ML estimates for materials that may not exist (not first-principles results).

LaSc3P4 [Fm-3m] by ML-r2SCAN => resistivity ρ at 300 K 30.6 μΩ cm
tetragonal ZnPt [P4/mmm, no. 123] by ML-PBEsol => resistivity ρ at 300 K 3.20 μΩ cm
cubic Rh₆Ti₂B [Fm-3m, no. 225] by ML-r2SCAN => resistivity ρ at 300 K 15.6 μΩ cm
Mg8Ni [I4/mmm] by ML-r2SCAN => resistivity ρ at 300 K 9.1 μΩ cm
trigonal V₂Se [P-3m1, no. 164] by ML-PBEsol => resistivity ρ at 300 K 84 μΩ cm
YTaFe [P4/nmm] by ML-r2SCAN => resistivity ρ at 300 K 41.8 μΩ cm
orthorhombic NbTe₃ [Cmcm, no. 63] by ML-r2SCAN => resistivity ρ at 300 K 64 μΩ cm
monoclinic Al₆N₅ [C2/m, no. 12] by ML-PBEsol => resistivity ρ at 300 K 17.5 μΩ cm